Surrogate-model predictions

P63/mmc Mo2GaC(10-10) on P63/m Si3N4(11-20) by ML-predicted r2SCAN+rVV10 (remark: this method failed a lab check: work of separation) -> work of separation W<sub>sep</sub> 3.33 J/m²